FeP2O2F4? ML-estimated average atomic volume is 15.48 Å³/atom.
Sn2Pd5? ML-estimated melting point is 1413 kelvins.
TaCeRuO6? ML-estimated relative permittivity is 32.9.
Rb1.9Cs0.1PtI6? ML-estimated energy gap is 1.27 eV.
Zr2Ni0.2Fe0.8? ML-estimated Debye θ is 228 K.
YIn5Ir? ML-estimated electrical resistivity is 31.8 microhm-centimetres.
Na4Se3Pb? ML-estimated energy gap is 1.25 eV.
CsNdTa2O7? ML-estimated relative permittivity is 46.2.
CdB2WF14? ML-estimated energy gap is 6.67 eV.
In4SnTe7? ML-estimated energy gap is 1.02 eV.
Y2HfMgO6? ML-estimated energy gap is 6.08 eV.
K0.28Cs0.72Cl? ML-estimated energy gap is 8.09 eV.